Every entry in this file is a machine-learned estimate of what the listed functional would return, not a calculated or measured result. Some random noise has been added.

Within ML-predicted r2SCAN, the dopant segregation energy (best interface site relative to the semiconductor interior, negative if the interface is preferred) for one Zn atom in place of a host Ge atom at the Ge(110) face beneath a layer of Tl (remark: an idealized interface) comes to about -1.1 eV.
Question: For an interface between Er and Si(001) containing a single Be atom replacing Si (remark: an idealized interface), what is the best-site segregation energy (interface minus semiconductor interior) in ML-predicted r2SCAN? Answer: -1.7 eV.
Q: What is the ML-predicted HSE06 pair binding strength (energy by which the neutral pair lies below its separate neutral constituents) for a defect pair in SiGe with Fe substituting for Si next to one La atom in place of a host Ge atom? A: 1.61 eV.
ML-predicted r2SCAN relaxed work of adhesion for Cu(111)/MnP-type NiGe(011) with an amount of O equivalent to 0.45 ML between film and substrate (remark: not checked against measurements): about 1.7 J/m2.
ML-predicted r2SCAN puts the interface segregation energy (lowest-energy interface site minus semiconductor bulk site) for the Cu_i defect at the SiGe(110) face beneath a layer of NiSi (remark: an idealized interface) at -2.0 eV.
If you need the dopant segregation energy (positive if the dopant prefers the semiconductor interior to every interface site) for Zr5Si3 on Si(111) with substitutional B at the interface (remark: an idealized interface), ML-predicted r2SCAN gives -0.7 eV.
The ML-predicted HSE06 value of the pair binding energy (neutral charge states, negative if unbound) for one Sr atom in place of a host Ge atom as a nearest neighbour of W at an interstitial site in SiGe is 2.3 eV.
When a vacancy left by a missing Zn atom immediately neighbouring Mg on the Zn sublattice in wurtzite ZnO is treated with ML-predicted HSE06, the defect-pair binding energy (all species neutral, positive for attraction) is 0.4 eV.
Using ML-predicted HSE06, we find that the defect binding energy (pair and separate parts all uncharged, positive means bound) for a pair of adjacent defects in silicon comprising Sb on the Si sublattice and Te at a site normally held by Si is 0.07 eV.
